{"formula": "In8Sb5", "sg": "C2/m", "case": "neutral Sb vacancy defect, antimony chemical potential at its upper limit", "xc": "ML-r²SCAN", "formation energy E_f [eV]": 0.88}
{"formula": "Ag3B6O10I", "sg": "Pnma", "case": "neutral O vacancy, O-rich", "xc": "ML-r²SCAN", "formation energy E_f [eV]": 5.16}
{"formula": "B2Ni2ReW", "sg": "Pmn21", "case": "neutral Ni vacancy defect, nickel chemical potential at its upper limit", "xc": "ML-r²SCAN", "formation energy E_f [eV]": 1.44}
{"formula": "Te2SeO7", "sg": "Pmn21", "case": "neutral O vacancy, O-rich", "xc": "ML-r²SCAN", "formation energy E_f [eV]": 1.31}
{"formula": "Hf2Li2N4Zn", "sg": "R3", "case": "neutral N vacancy defect, nitrogen chemical potential at its upper limit", "xc": "ML-r²SCAN", "formation energy E_f [eV]": 3.78}
{"formula": "BaO6SnW", "sg": "P312", "case": "neutral Sn vacancy defect, tin chemical potential at its upper limit", "xc": "ML-r²SCAN", "formation energy E_f [eV]": 9.30}
{"formula": "Cu13Gd4Rb5S24Y6", "sg": "R3", "case": "neutral Rb vacancy defect, rubidium chemical potential at its upper limit", "xc": "ML-r²SCAN", "formation energy E_f [eV]": 2.44}
{"formula": "N4TiZr2", "sg": "Fd-3m", "case": "neutral N vacancy defect, nitrogen chemical potential at its upper limit", "xc": "ML-r²SCAN", "formation energy E_f [eV]": 2.44}
{"formula": "RhTa2Y", "sg": "Cmcm", "case": "neutral Y vacancy defect, yttrium chemical potential at its upper limit", "xc": "ML-r²SCAN", "formation energy E_f [eV]": 3.52}
{"formula": "AsPtRaTe2", "sg": "Cmc21", "case": "neutral Te vacancy defect, tellurium chemical potential at its upper limit", "xc": "ML-r²SCAN", "formation energy E_f [eV]": 1.08}
{"formula": "CoPdSb6", "sg": "Pn-3", "case": "neutral Pd vacancy defect, palladium chemical potential at its upper limit", "xc": "ML-r²SCAN", "formation energy E_f [eV]": 2.41}
{"formula": "Fe2Ir5GaB2", "sg": "P4/mbm", "case": "neutral Ga vacancy, Ga-rich", "xc": "ML-r²SCAN", "formation energy E_f [eV]": 1.72}
{"formula": "CaRuSi2", "sg": "P21/m", "case": "neutral Ca vacancy, Ca-rich", "xc": "ML-r²SCAN", "formation energy E_f [eV]": 3.31}
{"formula": "Mg4MnS5", "sg": "C2/m", "case": "neutral S vacancy, S-rich", "xc": "ML-r2SCAN+rVV10", "formation energy E_f [eV]": 4.65}
{"formula": "C12H18N2O2", "sg": "C2/c", "case": "neutral O vacancy, O-rich", "xc": "ML-r²SCAN", "formation energy E_f [eV]": 3.45}
{"formula": "hexagonal pentaniobium trisilicide", "case": "neutral Si vacancy defect, silicon chemical potential at its upper limit", "xc": "ML-r²SCAN", "formation energy E_f [eV]": 3.56}
{"formula": "BaY3CuSeS5", "sg": "Imm2", "case": "neutral Cu vacancy, Cu-rich", "xc": "ML-r²SCAN", "formation energy E_f [eV]": 0.72}
{"formula": "AuCuF5", "sg": "C2/c", "case": "neutral F vacancy defect, fluorine chemical potential at its upper limit", "xc": "ML-r2SCAN+U", "formation energy E_f [eV]": 2.53}
{"formula": "SrIn5", "sg": "P6/mmm", "case": "neutral In vacancy, In-rich", "xc": "ML-r²SCAN", "formation energy E_f [eV]": 0.07}
{"formula": "rubidium thioarsenate (Rb3AsS4)", "sg": "Pnma", "case": "neutral S vacancy defect, sulfur chemical potential at its upper limit", "xc": "ML-r²SCAN", "formation energy E_f [eV]": 1.01}
{"formula": "Ca4GeMnO8", "sg": "C2/m", "case": "neutral Ge vacancy defect, germanium chemical potential at its upper limit", "xc": "ML-r2SCAN+U", "formation energy E_f [eV]": 9.23}
{"formula": "La4PtS3", "sg": "Cmmm", "case": "neutral Pt vacancy defect, platinum chemical potential at its upper limit", "xc": "ML-r2SCAN+rVV10", "formation energy E_f [eV]": 2.64}
{"formula": "Li2O6TiW", "sg": "Pc", "case": "neutral O vacancy defect, oxygen chemical potential at its upper limit", "xc": "ML-r²SCAN", "formation energy E_f [eV]": 5.21}
{"formula": "Ni4Pt2V3", "sg": "Immm", "case": "neutral Ni vacancy defect, nickel chemical potential at its upper limit", "xc": "ML-r²SCAN", "formation energy E_f [eV]": 1.87}